## ZrCaNa$_{2}$F$_{8}$ [I$\bar{4}$m2, #119]
ML-r2SCAN results
conduction-band density-of-states effective mass: 15.4 m0